Crystal  Symmetry  Case  Method  Work function [eV]
hexagonal Mn₃Ir  P6₃/mmc, hexagonal  (0001) slab  ML-DFT-r2SCAN  4.57